ML-r²SCAN+rVV10 predicts that SrCaCuZn (space group R3m) has a spin polarization P of the electric current of -4 %.

ML-DFT (r2SCAN) gives intermetallic Ca2YNi9 (space group R-3m) a spin polarization P of the electric current of 8 %.

ML-r²SCAN+rVV10 gives iron tantalum niobium telluride (FeTaNb2Te10) (space group Pm) a spin polarization P of the electric current of 6 %.

ML-DFT (r2SCAN) gives intermetallic MgVCa6 (space group P4/mmm) a spin polarization P of the electric current of -8 %.

ML-DFT (r2SCAN) predicts that calcium cobalt phosphide (CaCo6P4) (space group P-6m2) has a spin polarization P of the electric current of 63 %.

ML-DFT (r2SCAN) gives intermetallic HfTi8Mn10Cr (space group Pmm2) a spin polarization P of the electric current of 12 %.

ML-DFT (r2SCAN) predicts that Co3Ru (space group Pmmn) has a spin polarization P of the electric current of 14 %.

ML-r²SCAN+U gives barium cadmium ruthenium oxide (Ba2CdRuO6) (space group P1) a spin polarization P of the electric current of 100 %.

ML-DFT (r2SCAN) predicts that TmNi3B2 (space group P6/mmm) (remark: 4f moments left out) has a spin polarization P of the electric current of 11 %.

ML-r²SCAN+U gives Ba2YMn3O8 (space group P4/mmm) a spin polarization P of the electric current of 88 %.

ML-DFT (r2SCAN) predicts that chromium aluminum boride (Cr3Al2B4) (space group Immm) has a spin polarization P of the electric current of -1 %.

ML-DFT (r2SCAN) gives scandium cobalt bismuth antimonide (Sc5CoBi2Sb) (space group P4/mmm) a spin polarization P of the electric current of 19 %.

ML-r²SCAN+rVV10 predicts that SrCoIP (space group P4/nmm) has a spin polarization P of the electric current of 42 %.

ML-DFT (r2SCAN) predicts that Pd7Ru (space group Fm-3m) has a spin polarization P of the electric current of 1 %.

ML-DFT (r2SCAN) gives La6Fe5Rh (space group F-43m) a spin polarization P of the electric current of 25 %.

ML-DFT (r2SCAN) gives intermetallic NiPd14Au (space group Amm2) a spin polarization P of the electric current of 22 %.

ML-DFT (r2SCAN) predicts that TiV2Pt9 (space group P4/mmm) has a spin polarization P of the electric current of 13 %.

ML-DFT (r2SCAN) gives intermetallic MnVZn2 (space group Fm-3m) a spin polarization P of the electric current of 32 %.

ML-r²SCAN+rVV10 predicts that Ba6NbAlSiNi2 (space group P2_1/m) has a spin polarization P of the electric current of -1 %.

ML-DFT (r2SCAN) predicts that Ba8Os2Ag3 (space group C2/m) has a spin polarization P of the electric current of -1 %.

ML-DFT (r2SCAN) predicts that Y4AlSn2MoIr6 (space group R3m) has a spin polarization P of the electric current of 6 %.

ML-DFT (r2SCAN) predicts that intermetallic LaFe5Zn6 (space group P2) has a spin polarization P of the electric current of 61 %.

ML-DFT (r2SCAN) predicts that Y2SCo16 (space group Cm) has a spin polarization P of the electric current of 72 %.

ML-DFT (r2SCAN) predicts that intermetallic Mn3Zn4In2 (space group C2/m) has a spin polarization P of the electric current of 40 %.